Estimates, from a fitted model

For each compound: ML-estimated mean atomic volume [Å³]; ML-estimated formation enthalpy [eV per atom]; ML-estimated incompressibility [gigapascals]; ML-estimated Vickers hardness [GPa]
PrSSb | 25.4, -1.67, 72, 2.66
AgSn₃I | 29.3, -0.19, 37.4, 1.23
Ag₁₁Sb₃ | 18.70, 0.01, 78, 1.61
ZnTaS₃ | 20.2, -0.99, 42.1, 2.96
InP₂H₉N₂S₈ (Fdd2) | 16.00, -0.38, 14.6, 1.07
HfZn₁₃ | 15.15, -0.15, 91, 3.64
CsBa₂Gd₂CuCl₁₃ | 28.1, -2.43, 25.4, 1.34
InSiSe2 | 26.4, -0.49, 27.8, 1.64
BaC2P2O6F6 (C2/c) | 13.91, -2.47, 21.9, 2.32
K₃As₂Ru₃ (R-3m) | 24.7, -0.28, 32.9, 2.51
Na2TmPb | 26.7, -0.36, 36.1, 1.22
NiC₅N₃H₉I₂ | 13.40, -0.12, 12.4, 1.82
BaPbSiO5 | 14.76, -2.45, 90, 4.79
Li₂NiAlF₇ | 10.34, -3.18, 72, 3.95
Y2Sb3B2 | 21.1, -0.66, 82, 5.1
B₉Li₄N₂SeTe | 11.82, -0.56, 68, 7.8
V₂H₁₈C₆NBr | 9.64, -0.21, 12.7, 1.88
C₂H₈PN₄ClO₄ | 10.16, -0.78, 17.3, 0.90
Na₃SbO₈ | 12.42, -1.20, 47.8, 1.51
AgMoP₂O₇ (P2₁) | 12.75, -2.05, 65, 5.8
HgH₂CIN₅ | 15.51, 0.27, 16.5, 1.20
LiGaNi₂ | 11.53, -0.37, 128, 3.12
NaV₂H₈C₂NO₆ (P-1) | 9.30, -1.23, 33.9, 2.79
C₇H₉ClCdN | 11.18, -0.07, 11.1, 1.35